Properties predicted by machine learning for possibly hypothetical materials

We ran ML-r2SCAN+rVV10 with HSE06 band edges on the B (011̄2)/BeSiN₂ (010) heterojunction and found that its band offset VBM(B) − VBM(BeSiN₂) is 3.32 eV.
We ran ML-r²SCAN on a monoclinic PdAg₄Zn₂Ca₄(111̄) slab (C2/m) and found that its surface energy γ is 0.76 J/m².